Estimated by a model fitted to DFT

crystal  functional  ideal work of separation (W_sep) [J m-2]
Pm-3m RuAl(111) on Fm-3m CoSi2(111)  ML-r2SCAN+rVV10  4.7
NbSb2(001)/Cr3C2(001) interface  ML-r2SCAN+rVV10  3.8